{"formula": "Cs₄KNaIn₂F₁₂", "sg": "Pbcm, orthorhombic", "case": "for T = 300 K", "xc": "ML-r2SCAN", "four-phonon percentage of the total scattering rate of heat-carrying phonons": 19.7}
{"formula": "TiNb₂Pt", "sg": "P4₂/mmc, tetragonal", "xc": "ML-r2SCAN", "remark": "probably metallic, and in good metals electrons carry most of the heat", "theoretical minimum κ_L [W m-1 K-1]": 1.00}